Approximate values from a learned model for possibly hypothetical materials.

According to ML-r²SCAN+rVV10, monoclinic PdP<sub>2</sub> (P2<sub>1</sub>/c) has a bulk elastic modulus of 141 GPa.

At the ML-HSE06 level, tetragonal HfMnCoS<sub>4</sub> (P4<sub>2</sub>/mnm) shows an optical dielectric constant of 7.8.

According to ML-r²SCAN and r²SCAN+rVV10, orthorhombic AgLaBaTe<sub>3</sub> (Cmcm) has a low-frequency dielectric constant of 15.

At the ML-r²SCAN+U and PBEsol+U level, SrV4O9 (P2/c) shows a low-frequency dielectric constant of 14.

According to ML-r2SCAN, rhombohedral Ni<sub>18</sub>Ge<sub>7</sub>Si<sub>2</sub> (R-3m) has a ħω_p of 3.6 eV.

According to ML-HSE06 with spin–orbit coupling, the In<sub>x</sub>Ga<sub>1−x</sub>As (x = 0.4375)–In<sub>x</sub>Al<sub>1−x</sub>As (x = 0.625) heterointerface, pseudomorphic on AlSb(110) (remark: this method failed a lab check) has a CBM of the second layer relative to the first layer of 0.4 eV.

At the ML-PBEsol level, the tetragonal Cu<sub>2</sub>BiSi<sub>2</sub> (102) surface (I4/mmm) shows a surface energy σ of 0.8 J m-2.

At the ML-r2SCAN level, Pd solute in W at 800 K shows a grain boundary segregation free energy of -1.5 eV.